MgGa2SeO6 (C2/c)
functional: ML-r2SCAN
RI: 1.94

Nd6O7Se2 (P2/m)
functional: ML-HSE06
RI: 2.19

Te2SeO7 (Pmn2_1)
functional: ML-r²SCAN and r²SCAN+rVV10
RI: 1.98

CaSnN2 (Pna2_1)
functional: ML-r2SCAN
RI: 2.34

Ba2Cu2O3 (C2/m)
functional: ML-r²SCANh, of the electrons alone, at long wavelengths
RI: 1.93

Cu3POSe3 (Cm)
functional: ML-r2SCAN
RI: 3.03

NdNbO4 (P21/c)
functional: ML-HSE06, of the electrons alone, at long wavelengths
RI: 2.14

InUO4 (Pbcn)
functional: ML-HSE06
RI: 2.10